# Machine-learning estimates for materials that may not exist (not calculations)

compound & functional & mass density ρ$_m$ [g/cm3] \\
\hline
a-Si–Sc–O (31.9 at.% Si, 1.7 at.% Sc and 66.4 at.% O) & an ML model of a learned potential & 2.22 \\
a-SiAsSeO (atomic ratio Si:As:Se:O = 13:52:20:15) & an ML model of a learned potential & 3.80 \\
amorphous Ge18Te13Se69 & an ML model of a learned potential & 4.25 \\
a-Si–Al–Y–O–N (22.8 at.% Si, 9.4 at.% Al, 4 at.% Y, 60 at.% O and 3.8 at.% N) & an ML model of a learned potential & 2.72 \\
a-Si–Ti–Y–O–N (19.4 at.% Si, 15.2 at.% Ti, 3.4 at.% Y, 37.2 at.% O and 24.8 at.% N) & an ML model of a learned potential & 3.59 \\
amorphous Si70Ga22Ti8 oxide & an ML model of a learned potential & 2.54 \\
a-Al–La–Ta–O (22.1 at.% Al, 11.5 at.% La, 4.6 at.% Ta and 61.8 at.% O) & an ML model of a learned potential & 4.94 \\
a-Si–Sc–Al–O (29.1 at.% Si, 3.4 at.% Sc, 1.7 at.% Al and 65.8 at.% O) & an ML model of a learned potential & 2.29 \\
amorphous Ge48Ga8Te44 & an ML model of a learned potential & 5.25 \\
a-Si–Ti–Al–O (29.6 at.% Si, 2.4 at.% Ti, 1.7 at.% Al and 66.4 at.% O) & an ML model of a learned potential & 2.19 \\
amorphous As23Ge8Te46Se23 & an ML model of a learned potential & 4.98 \\
a-Mg–Al–Ta–O (20.8 at.% Mg, 14.6 at.% Al, 6.2 at.% Ta and 58.3 at.% O) & an ML model of a learned potential & 4.18 \\